junction between In0.125Ga0.875N and AlN, (0001) orientation, at the in-plane lattice constant of In0.25Al0.75N
functional: ML-HSE06 + SOC
remark: this method failed a lab check
valence band discontinuity ΔEv (positive if higher in In0.125Ga0.875N): 0.65 eV

hexagonal KGeAs (No. 186)
functional: ML-hybrid DFT (HSE06)
high-frequency dielectric constant: 8.6